A fitted model's guesses (not first-principles results).

Q: What does ML-r2SCAN+rVV10 give for amorphous In70Al12Zr9Ga9 oxide (remark: a learned potential made the glass)?
A: The energy of formation is -2.2 eV atom⁻¹.